Machine-learning estimates for possibly hypothetical materials (not first-principles results)

Calculations on the (100) facet of nickel cadmium oxide (NiCdO$_{2}$) (space group Pna2$_{1}$) with ML-DFT (r2SCAN) yield a valence band maximum below the vacuum level of 5.04 eV.

With ML-DFT (r2SCAN), we obtain for intermetallic La$_{2}$Ir$_{4}$CuSn$_{3}$ (space group P$\bar{4}$m2) a predicted energy band gap of 0.00 eV.

Calculations on sodium niobium vanadium oxide (Na$_{12}$NbV$_{3}$O$_{16}$) (space group I422) with ML-DFT (r2SCAN) yield a hole mass of 12.4 mₑ.

With ML-RPBE, we obtain for the (11$\bar{2}$0) facet of platinum gold silicide (Pt$_{3}$Au$_{2}$Si) (space group P$\bar{3}$m1) an adsorption energy of OOH calculated with the RPBE functional of 3.54 eV.

With ML-r2SCAN+rVV10 with HSE06 band edges, we obtain for I-4 Ni3P(110) on Fd-3m Ge(110) (remark: this method failed a lab check) an n-SBH of 0.69 eV.

Calculations on calcium molybdenum oxide (Ca$_{3}$Mo$_{2}$O$_{7}$) (space group Cmc2$_{1}$) with ML-DFT (r2SCAN) yield a shear elastic modulus of 67 GPa.

Calculations on a CaNi electrode on a-HfSiO$_{4}$ with ML-DFT (r2SCAN) (remark: a learned potential made the glass) yield a work of adhesion W$_{ad}$ for rigid separation of 2.09 J/m2.

Calculations on germanium diffusion via vacancies in Ba$_{2}$GeS$_{4}$ (space group P2$_{1}$/m) (ion charge: 2, path: the easiest) with ML-r2SCAN+rVV10 on a learned potential's paths yield an E$_{mig}$ of 1.20 eV.